ML-r2SCAN+rVV10 with HSE06 band edges predicts that a hexagonal Pt₂B(0001) contact on antifluorite Li₂O(111) (remark: this method failed a lab check) has an n-SBH of 4.83 eV. ML-r2SCAN+rVV10 with HSE06 band edges predicts that P63/mmc Ta2GaC(0001) on Pm-3m LaAlO3(110) (remark: this method failed a lab check) has an n-SBH of 0.59 eV. ML-r2SCAN+rVV10 with HSE06 band edges gives a hexagonal AuSn(101̄0) contact on cubic CeO₂(111) (remark: this method failed a lab check) an n-SBH of 0.72 eV. ML-r2SCAN+rVV10 with HSE06 band edges gives P63/mmc WB2(0001) on P-3m1 SnS2(0001) (remark: this method failed a lab check) an n-SBH of 0.69 eV. ML-r2SCAN+rVV10 with HSE06 band edges predicts that a hexagonal PtSn(101̄0) contact on cubic PbS(100) (remark: this method failed a lab check) has an n-SBH of -0.08 eV. ML-r2SCAN+rVV10 with HSE06 band edges gives Pnma HfSi(110) on Pm-3m BaZrO3(100) (remark: this method failed a lab check) an n-SBH of 0.96 eV. ML-r2SCAN+rVV10 with HSE06 band edges gives a hexagonal BaAg₅(0001) contact on rhombohedral BiI₃(0001) (remark: this method failed a lab check) an n-SBH of -0.24 eV. ML-r2SCAN+rVV10 with HSE06 band edges predicts that an antifluorite Ir₂P(100) contact on cubic ZnSe₂(100) (remark: this method failed a lab check) has an n-SBH of 1.37 eV. ML-r2SCAN+rVV10 with HSE06 band edges predicts that a fcc Pt(111) contact on cubic OsSi(100) (remark: this method failed a lab check) has an n-SBH of 0.71 eV. ML-r2SCAN+rVV10 with HSE06 band edges gives an orthorhombic ZrPtGe(100) contact on orthorhombic KAuO₂(010) (remark: this method failed a lab check) an n-SBH of 0.47 eV. ML-r2SCAN+rVV10 with HSE06 band edges gives a C49 ZrSi₂(001) contact on cubic CrN(100) (remark: this method failed a lab check) an n-SBH of 0.46 eV. ML-r2SCAN+rVV10 with HSE06 band edges predicts that Pnma Cr3C2(100) on Fm-3m PbS(111) (remark: this method failed a lab check) has an n-SBH of -0.37 eV. ML-r2SCAN+rVV10 with HSE06 band edges gives a fcc Pt(111) contact on orthorhombic Sr₃As₄(010) (remark: this method failed a lab check) an n-SBH of 0.50 eV. ML-r2SCAN+rVV10 with HSE06 band edges gives a fcc Rh(111) contact on trigonal BaMg₂Sb₂(0001) (remark: this method failed a lab check) an n-SBH of 0.28 eV. ML-r2SCAN+rVV10 with HSE06 band edges predicts that a hexagonal Nb₃Te₄(101̄0) contact on chalcopyrite CaGeN₂(100) (remark: this method failed a lab check) has an n-SBH of 2.01 eV. ML-r2SCAN+rVV10 with HSE06 band edges predicts that a bcc Mo(100) contact on orthorhombic Si₂CN₄(100) (remark: this method failed a lab check) has an n-SBH of 2.90 eV. ML-r2SCAN+rVV10 with HSE06 band edges predicts that an orthorhombic PtSi(101) contact on tetragonal Ga₂AsP(001) [zincblende (100)] (remark: this method failed a lab check) has an n-SBH of 1.20 eV. ML-r2SCAN+rVV10 with HSE06 band edges gives a cubic HfN(100) contact on tetragonal Ca₃BN₃(110) (remark: this method failed a lab check) an n-SBH of -0.22 eV. ML-r2SCAN+rVV10 with HSE06 band edges gives a hexagonal TiSe(101̄0) contact on cubic SrF₂(111) (remark: this method failed a lab check) an n-SBH of 2.31 eV. ML-r2SCAN+rVV10 with HSE06 band edges predicts that a tetragonal TiAl(110) contact on tetragonal LaOF(100), lattice match 4 (remark: this method failed a lab check) has an n-SBH of 2.03 eV. ML-r2SCAN+rVV10 with HSE06 band edges gives P6/mmm NbAu2(10-10) on I41/a NbO2(100) (remark: this method failed a lab check) an n-SBH of 0.42 eV. ML-r2SCAN+rVV10 with HSE06 band edges predicts that a cubic TiN(100) contact on tetragonal ZrO₂(100) (remark: this method failed a lab check) has an n-SBH of 1.28 eV. ML-r2SCAN+rVV10 with HSE06 band edges gives a MAX-phase Ti₂AlN(0001) contact on rhombohedral AlF₃(112̄0) (remark: this method failed a lab check) an n-SBH of 2.87 eV. ML-r2SCAN+rVV10 with HSE06 band edges predicts that a fcc Pt(110) contact on orthorhombic LaYO₃(100) (remark: this method failed a lab check) has an n-SBH of 3.82 eV. ML-r2SCAN+rVV10 with HSE06 band edges gives a hexagonal CrSb(101̄0) contact on cubic CdS(100), lattice match 2 (remark: this method failed a lab check) an n-SBH of 0.48 eV. ML-r2SCAN+rVV10 with HSE06 band edges predicts that Pm-3m YAg(110) on Fd-3m Ge(110) (remark: this method failed a lab check) has an n-SBH of 0.58 eV. ML-r2SCAN+rVV10 with HSE06 band edges gives an orthorhombic Mo₂C(101) contact on tetragonal ZnF₂(101) (remark: this method failed a lab check) an n-SBH of 1.40 eV. ML-r2SCAN+rVV10 with HSE06 band edges gives a fcc Ag(111) contact on perovskite LaRhO₃(001) (remark: this method failed a lab check) an n-SBH of 0.93 eV. ML-r2SCAN+rVV10 with HSE06 band edges predicts that a hexagonal Ti(0001) contact on tetragonal Ba₂ZrO₄(001) (remark: this method failed a lab check) has an n-SBH of 0.18 eV. ML-r2SCAN+rVV10 with HSE06 band edges predicts that a cubic Pd₁₃Te₃(100) contact on tetragonal BaS₃(100) (remark: this method failed a lab check) has an n-SBH of 1.15 eV. ML-r2SCAN+rVV10 with HSE06 band edges gives a hexagonal Co(101̄1) contact on cubic HfO₂(111) (remark: this method failed a lab check) an n-SBH of 1.95 eV. ML-r2SCAN+rVV10 with HSE06 band edges predicts that a monoclinic TaSb₂(001) contact on orthorhombic V₂MoO₈(100) (remark: this method failed a lab check) has an n-SBH of -0.01 eV.